ML-r2SCAN+rVV10 gives CuZn(110) bonded to beryllium aluminate (101) (remark: this method failed a lab check) a separation work of 1.0 J/m2.